Surrogate-model predictions

## HfZrO4 (space group Pc), nearest-neighbor pair of a Co atom at an interstitial site and substitutional Si on the Hf sublattice, an ordered alloy
estimated HSE06 results
remark: shallow levels aren't counted
(+1/0) level measured from the valence band maximum: 4.13 eV

## SiO2, interstitial B atom carrying total charge 0, α-quartz
ML-r2SCAN results
kinetic barrier to long-range diffusion: 2.07 eV

## 4H-SiC (space group P63mc), Zn on Si's site next to a vacancy of C
ML-HSE06 results
remark: shallow levels aren't counted
transition level above valence band (0/-1): 2.46 eV

## zinc-blende InP (space group F-43m), Fe in place of one In atom paired with P replacing an In atom
ML-estimated HSE06 results
binding energy associated with Fe_In(-1) + P_In(+1) → Fe_In–P_In(0): 0.42 eV

## monoclinic ZrO2, Sc_Zr substitutional defect and Be on the Zr sublattice side by side
estimated HSE06 results
remark: shallow levels aren't counted
position of the 0/-1 level above the VBM: 1.09 eV

## h-BN (space group P63/mmc), Zn on B's site next to interstitial Cu
ML-HSE06 results
Fermi-level-dependent binding energy at the valence band's top: 1.12 eV

## α-Al2O3, Ag replacing an Al atom paired with P on the O site
ML-estimated HSE06 results
remark: shallow levels aren't counted
+3/+2 ionization level above the VBM: 1.81 eV

## rock-salt MgO, chlorine in place of one oxygen atom next to an extra, interstitial chlorine atom
ML-HSE06 results
E_B (neutral): 3.07 eV

## rutile GeO2, complex of In substituting for Ge and Cl substituting for O at nearest-neighbour separation
surrogate HSE06 results
charge-neutral pair binding energy: 3.99 eV

## Cu2O (space group Pn-3m), B migration by the interstitial mechanism, cuprite, charge +3
ML-estimated r2SCAN results
energy barrier for diffusion (excluding formation): 0.85 eV

## wurtzite GaN, complex of Ni in place of one Ga atom and Sc substituting for Ga
ML-predicted HSE06 results
remark: shallow levels aren't counted
ε(0/-1) measured down from the conduction band edge: 2.23 eV

## Si, diffusing Sc interstitials in the +3 charge state, diamond-cubic
ML-estimated r2SCAN results
activation energy for migration: 1.34 eV

## cubic Sc2O3 (space group Ia-3), As on O's site next to a vacancy of O
ML-predicted HSE06 results
remark: shallow levels aren't counted
+5/+4 thermodynamic level (from VBM): 1.44 eV

## 2H-moly disulfide (space group P6<sub>3</sub>/mmc), complex of tin replacing molybdenum and a vanadium interstitial defect
ML-HSE06 hybrid DFT results
E<sub>b</sub> for neutral pair from neutral constituents (positive if bound): 3.12 eV

## monoclinic HfO2, Te_O bound to a nearest-neighbour O vacancy, q = 0
ML-r2SCAN results
long-range migration barrier: 3.6 eV

## C (space group Fd-3m), complex of S replacing a C atom and interstitial Mn
ML-HSE06 results
remark: shallow levels aren't counted
+1/0 level relative to the VBM: 3.43 eV

## beta-Ga2O3 (space group C2/m), Ba on the Ga sublattice with an extra Ga atom between lattice sites as its nearest neighbour
estimated HSE06 results
fixed-charge binding energy for Ba_Ga(-1) + Ga_i(+3) → Ba_Ga–Ga_i(+2): 1.77 eV

## 2H-WS2, 1NN complex of Be occupying one W site with Hf on the W sublattice
ML-HSE06 results
remark: shallow levels aren't counted
location of ε(-2/-3) above the valence band edge: 1.3 eV

## zinc-blende GaSb, diffusing W interstitials carrying total charge 0
ML-predicted HSE06 results
diffusion barrier: 1.15 eV

## Ge-I, Au replacing a Ge atom next to a Co_i interstitial
ML-HSE06 results
binding energy in the neutral charge state: 1.34 eV

## zircon, ZrSiO4, Sn at a site normally held by Si in the first coordination shell of Ag substituting for Si
ML-predicted HSE06 results
remark: shallow levels aren't counted
transition level above valence band (+1/0): 0.58 eV

## GaAs, substitutional Zr impurity at the Ga site complexed with an interstitial vanadium atom
ML-estimated HSE06 results
E_b (E_F = E_v + E_g/2, energy cost of separating the pair): -0.05 eV

## YF3, diffusing Pd interstitials in charge state +1, orthorhombic
ML-r2SCAN results
diffusion barrier: 1.33 eV

## rutile (TiO2), I at an O site paired with a Mg_Ti substitution
ML-estimated HSE06 results
remark: shallow levels aren't counted
ε(+3/+1) above the valence band maximum: 0.58 eV

## zinc-blende ZnS, complex of Zr substituting for Zn and an extra, interstitial Li atom
ML-predicted HSE06 results
binding energy (positive if they attract) (Zr_Zn(0) + Li_i(0) → Zr_Zn–Li_i(0)): 0.62 eV

## wurtzite BeO (space group P63mc), Mg_Be-Sc_Be complex
ML-estimated HSE06 results
binding energy (positive if they attract) (Fermi level at the valence band's top): -0.34 eV

## tetragonal SrTiO3, nearest-neighbor pair of silicon on the strontium site and indium replacing a strontium atom
ML-predicted HSE06 results
fixed-charge binding energy for In_Sr(0) + Si_Sr(0) → In_Sr–Si_Sr(0): 0.13 eV

## rutile SnO2, Ge on Sn's site next to Mg on Sn's site
ML-HSE06 results
remark: shallow levels aren't counted
E(+2/+1) − E_VBM: 0.08 eV

## hexagonal La2O3, 1NN complex of substitutional Sn on the La site with a single Ni interstitial
ML-estimated HSE06 results
remark: shallow levels aren't counted
E(+2/+1) − E_VBM: 2.62 eV

## Si2N2O (space group Cmc21), Mn in interstitial configuration carrying total charge +1, orthorhombic
ML-r2SCAN results
migration barrier: 0.35 eV

## wurtzite AlN, O substituting for N paired with O at a N site
estimated HSE06 results
remark: shallow levels aren't counted
0/-2 level relative to the VBM: 5.57 eV

## CuAu-I ordered InGaAs2 (space group P-4m2), Be on In's site next to Cl on As's site, an ordered alloy
ML-HSE06 results
binding energy of the +1 complex: 0.75 eV